amorphous tungsten-silicon-selenium (27 at.% W, 27 at.% Si and 46 at.% Se) by ML-r2SCAN+rVV10 (remark: a learned potential made the glass) → Young's modulus 49 GPa
amorphous gallium-arsenic-sulfur (34 at.% Ga, 31 at.% As and 35 at.% S) by ML-r2SCAN+rVV10 (remark: a learned potential made the glass) → Young's modulus 48 GPa
amorphous silicon-arsenic-sulfur (49 at.% Si, 23 at.% As and 28 at.% S) by ML-r2SCAN+rVV10 (remark: a learned potential made the glass) → Young's modulus 43 GPa
amorphous In-Hf-Al-O (cation ratio In:Hf:Al = 69:20:11) by ML-r2SCAN+rVV10 (remark: a learned potential made the glass) → Young's modulus 117 GPa
amorphous Ta-Zr-Si-O (cation ratio Ta:Zr:Si = 58:21:21) by ML-r2SCAN+rVV10 (remark: a learned potential made the glass) → Young's modulus 89 GPa
amorphous Hf-Ta-Ba-O (cation ratio Hf:Ta:Ba = 40:33:27) by ML-r2SCAN+rVV10 (remark: a learned potential made the glass) → Young's modulus 82 GPa
amorphous Al₂₇.₉La₁₇.₁O₃₀.₃N₂₄.₈ by ML-r2SCAN+rVV10 (remark: a learned potential made the glass) → Young's modulus 116 GPa
amorphous B-Si-Ge-O (cation ratio B:Si:Ge = 41:36:23) by ML-r2SCAN+rVV10 (remark: a learned potential made the glass) → Young's modulus 41 GPa
amorphous Y-Si-Sn-O (cation ratio Y:Si:Sn = 54:26:20) by ML-r2SCAN+rVV10 (remark: a learned potential made the glass) → Young's modulus 105 GPa
amorphous Sb44Y13Se43 by ML-r2SCAN+rVV10 (remark: a learned potential made the glass) → Young's modulus 30 GPa
amorphous Si₂₆.₄Al₆.₈Y₆.₈O₃₃.₆N₂₆.₄ by ML-r2SCAN+rVV10 (remark: a learned potential made the glass) → Young's modulus 145 GPa
amorphous germanium-arsenic-sulfur (13 at.% Ge, 28 at.% As and 59 at.% S) by ML-r2SCAN+rVV10 (remark: a learned potential made the glass) → Young's modulus 14 GPa
amorphous Sn-Si-Ga-Hf-O (cation ratio Sn:Si:Ga:Hf = 45:22:20:13) by ML-r2SCAN+rVV10 (remark: a learned potential made the glass) → Young's modulus 110 GPa
amorphous Li-Ga-Zn-O (cation ratio Li:Ga:Zn = 43:31:26) by ML-r2SCAN+rVV10 (remark: a learned potential made the glass) → Young's modulus 85 GPa
amorphous germanium-silicon-tellurium (21 at.% Ge, 45 at.% Si and 34 at.% Te) by ML-r2SCAN+rVV10 (remark: a learned potential made the glass) → Young's modulus 47 GPa
amorphous In-Zn-Si-O (cation ratio In:Zn:Si = 60:26:14) by ML-r2SCAN+rVV10 (remark: a learned potential made the glass) → Young's modulus 99 GPa
amorphous Si-B-P-O (cation ratio Si:B:P = 66:22:12) by ML-r2SCAN+rVV10 (remark: a learned potential made the glass) → Young's modulus 52 GPa
amorphous germanium-arsenic-antimony-tellurium (26 at.% Ge, 34 at.% As, 6 at.% Sb and 34 at.% Te) by ML-r2SCAN+rVV10 (remark: a learned potential made the glass) → Young's modulus 28 GPa
amorphous Ta-Ti-Zn-Nb-O (cation ratio Ta:Ti:Zn:Nb = 58:26:11:5) by ML-r2SCAN+rVV10 (remark: a learned potential made the glass) → Young's modulus 97 GPa
amorphous germanium-silicon-phosphorus-tellurium (18 at.% Ge, 10 at.% Si, 24 at.% P and 48 at.% Te) by ML-r2SCAN+rVV10 (remark: a learned potential made the glass) → Young's modulus 25 GPa
amorphous Nb-doped SiO₂ (22 cation % Nb) by ML-r2SCAN+rVV10 (remark: a learned potential made the glass) → Young's modulus 60 GPa
amorphous Si40Ni37Al23 oxide by ML-r2SCAN+rVV10 (remark: a learned potential made the glass) → Young's modulus 88 GPa
amorphous nickel-niobium-cobalt-boron (51 at.% Ni, 18 at.% Nb, 11 at.% Co and 20 at.% B) by ML-DFT (r2SCAN) (remark: a learned potential made the glass; the modulus is about 15% above a fully relaxed glass's) → Young's modulus 158 GPa
amorphous aluminum-tellurium (41 at.% Al and 59 at.% Te) by ML-r2SCAN+rVV10 (remark: a learned potential made the glass) → Young's modulus 31 GPa
amorphous silicon-antimony-selenium (20 at.% Si, 18 at.% Sb and 62 at.% Se) by ML-r2SCAN+rVV10 (remark: a learned potential made the glass) → Young's modulus 15 GPa
amorphous C42H21Ni37 at 2.972 g/cm³ by ML-r2SCAN+rVV10 (remark: a learned potential made the glass) → Young's modulus 366 GPa
amorphous B61H26Ta13 at 2.141 g/cm³ by ML-r2SCAN+rVV10 (remark: a learned potential made the glass) → Young's modulus 232 GPa
amorphous Co87B8Sc5 by ML-DFT (r2SCAN) (remark: a learned potential made the glass; the modulus is about 15% above a fully relaxed glass's) → Young's modulus 150 GPa
amorphous N:H (14 at.% H, 3.118 g/cc) by ML-r2SCAN+rVV10 (remark: a learned potential made the glass) → Young's modulus 445 GPa
amorphous Ge31Se41Te28 by ML-r2SCAN+rVV10 (remark: a learned potential made the glass) → Young's modulus 18 GPa
amorphous Zn55Fe19Al17Sn9 oxide by ML-r2SCAN+rVV10 (remark: a learned potential made the glass) → Young's modulus 105 GPa
amorphous Zn-In-Ge-O (cation ratio Zn:In:Ge = 56:37:7) by ML-r2SCAN+rVV10 (remark: a learned potential made the glass) → Young's modulus 97 GPa